Estimates, from a fitted model

Each compound, then its ML-estimated specific electrical resistance [μΩ cm]
Os2Ru: 9
Hf$_{6}$FeSc$_{2}$ (space group P$\bar{6}$2m, #189): 90
YFe$_{3}$C (space group Pm$\bar{3}$m, #221): 150
NbPt3Au2: 20
Ga2Li3Ni3: 11
Ba$_{3}$Pb$_{2}$S$_{2}$: 200
Si$_{3}$W$_{2}$: 26
Rh$_{2.8}$Pb$_{0.2}$ (space group I4/mcm, #140): 17